Neural-network predictions for known or invented materials (not first-principles results)

Crystal  Space group  Case  Functional  Energy of formation [eV]
CdHgAg4Ge2S8  P-4  neutral vacancy on the mercury sublattice (VHg), Hg-rich conditions  ML-r2SCAN+rVV10  2.01